Properties predicted by machine learning for materials that may not exist:

Calculations on Be4CsP3 in Cm, no. 8 with ML-r2SCAN yield a shear modulus of 45.0 GPa.
With ML-HSE06, we obtain for Ti2BeMg2S6 in C2/m, no. 12 an estimated band gap of 1.19 eV.